Machine-learning estimates, not calculations

When Zr(0001) on BaWO4(101) (scheelite structure) is calculated with ML-r²SCAN+rVV10 (remark: this method failed a lab check: a work of adhesion's change between two substrates), the separation work is 1 J/m^2.
When Pm-3m ScRh3(100) on P-421c Pd4Se(110) is calculated with ML-r²SCAN+rVV10, the ideal work of separation (W_sep) is 3.6 J/m^2.
When tetragonal MgSiAs2(101)/cubic CaO(100) is calculated with ML-r²SCAN+rVV10, the ideal work of separation (W_sep) is 0.8 J/m^2.
When cubic Ir(100)/antiperovskite Na3OCl(110) is calculated with ML-r²SCAN+rVV10 (remark: this method failed a lab check: work of separation), the ideal work of separation (W_sep) is 0.8 J/m^2.
We ran ML-r²SCAN+rVV10 on trigonal GeO2(10-10)/pyroxene-type BiGaO3(010) and found that its ideal work of separation (W_sep) is 1.4 J/m^2.
We ran ML-r²SCAN+rVV10 on P63/mmc MoS2(0001) on P63/mmc GaS(0001) and found that its ideal work of separation (W_sep) is 0.3 J/m^2.
When TiSi2(001) [Fddd]/tetragonal Co2B(211) is calculated with ML-r²SCAN+rVV10, the ideal work of separation (W_sep) is 4.1 J/m^2.
When I4/mmm In(101) on P4/nmm LaSF(101) is calculated with ML-r²SCAN+rVV10 (remark: this method failed a lab check: work of separation), the ideal work of separation (W_sep) is 0.6 J/m^2.
We ran ML-r²SCAN+rVV10 on orthorhombic BaSiO3(001)/cubic NaCl(100) and found that its ideal work of separation (W_sep) is 0.4 J/m^2.
When Pm-3m TaIr3(100) on I4/mcm CoSn2(110) is calculated with ML-r²SCAN+rVV10, the ideal work of separation (W_sep) is 3.4 J/m^2.
When tetragonal WSi2(001)/1T'-MoTe2(001) is calculated with ML-r²SCAN+rVV10, the ideal work of separation (W_sep) is 0.8 J/m^2.
We ran ML-r²SCAN+rVV10 on P42/mnm TaO2(100) on P63/mmc Ti(10-10) and found that its ideal work of separation (W_sep) is 3.5 J/m^2.